Estimates, from a fitted model

Properties of Pt0.1Ni0.9
ML-estimated specific resistance: 2.0 μΩ cm

In what follows, the ML-estimated bandgap of Ni$_{0.94}$Co$_{0.06}$ZrO$_{3}$ is taken as 3.21 eV.

Typical ML-estimated heat of formation of ScAs$_{2}$: -0.82 eV/atom

Na$_{0.67}$K$_{0.33}$AsSe$_{2}$ [Cc] has a room-temperature ML-estimated band gap of 1.2 eV.

In Ni$_{0.9}$Ir$_{0.1}$ the ML-estimated elastic modulus E is 201 GPa at room temperature.

Inset: In$_{3}$BiBa$_{6}$O$_{12}$; ML-estimated energy gap = 1.83 eV.